Estimates, from a fitted model

For each compound: ML-estimated high-frequency relative permittivity; ML-estimated formation enthalpy [eV/at.]; ML-estimated Young modulus [GPa]; ML-estimated bulk modulus [GPa]; ML-estimated forbidden gap [eV]
V3CoO9: 4.8, -2.15, 86, 64, 1.5
KNbSiO5 (Pnma): 3.4, -2.89, 133, 81, 4.0
Fe2.84O3.6Cl0.4: 5.8, -1.63, 137, 154, 1.7
RuFe4P12: 18, -0.50, 330, 159, 0.44
CaSiAs2: 9, -0.69, 62, 55, 1.5
As2BaCaMg: 7.7, -1.22, 71, 42.6, 1.4
Ir4Ge3O12: 5.8, -1.24, 210, 212, 2.0
Fe7BiO12: 6.5, -1.65, 185, 181, 2.0
HfNd2O5: 4.1, -3.82, 172, 141, 4.8
Si0.95Se0.25S0.75: 6.8, -0.53, 43.7, 27.9, 1.7
Sr2AsCl: 5.0, -1.92, 53, 33.6, 2.0
CsZrInSe4: 5.7, -1.27, 29.8, 20.2, 1.8
Al0.41In0.03Rh0.336Co0.224N: 10, -0.60, 252, 203, 1.3
CuAgSnHgTe4: 13, -0.17, 42.8, 44.6, 0.39
LiP2O5: 2.5, -2.44, 60, 42.5, 7.8
BaTiCuS4: 8.0, -1.51, 68, 49.9, 0.9
magnesium germanium phosphide (MgGeP2): 8, -0.41, 87, 71, 2.1
Zn1.95Pd0.05Si: 16, -0.06, 113, 80, 0.9
NiZn7O8: 3.8, -1.74, 121, 147, 3.3
Sc2Cr3O8: 4.9, -2.98, 252, 209, 2.8
CaAgAsS4: 5.9, -0.75, 43.5, 36.9, 2.3
Sc0.9V0.1N0.85O0.12: 7.6, -2.20, 313, 197, 1.3
Li3Ga5CoS10: 4.8, -1.08, 62, 49.7, 2.8
SrV2B2O8: 3.3, -2.77, 114, 75, 2.2